Rough figures, taken from calculations and perturbed at random

Crystal  Symmetry  Case  Method  Remark  Result
baddeleyite-type HfO2  -  O_i defect with interstitial O as its nearest neighbour  approximate HSE06  O_i–O_i(-4) may not be converged  thermodynamic -2/-4 level above the valence band 2.98 eV
α-Al2O3  R-3c  Cl_O-Si_Al complex  approximate HSE06  -  0/-1 level, VBM-referenced 7.24 eV
HfZrO4  Pc  nearest-neighbor pair of Sr in place of one Hf atom and a N_O substitution, an ordered alloy  approximate HSE06  -  energy of the -1/-3 transition above the valence band top 2.52 eV
wurtzite GaN  -  first-neighbour pair formed by B on the Ga sublattice and an extra Ga atom between lattice sites  approximate HSE06  B_Ga–Ga_i(+3) has rearranged away from the named sites  location of ε(+3/+1) above the valence band edge 2.39 eV
4H-silicon carbide  P6$_{3}$mc  complex of vanadium substituting for Si and Mg substituting for Si  approximate HSE  -  trap level E$_{t}$ − E$_{v}$ (+/0) 0.63 eV
α-quartz SiO2  P3221  S_O-Li_i complex  approximate HSE06  S_O–Li_i(+1) is lower with its parts further apart; the host may rearrange around S_O–Li_i(-1)  thermodynamic charge transition level (+1/-1) from the valence band 6.37 eV
diamond cubic Si  Fd-3m  missing Si atom  approximate HSE06  -  0/-1 thermodynamic level (from VBM) 0.73 eV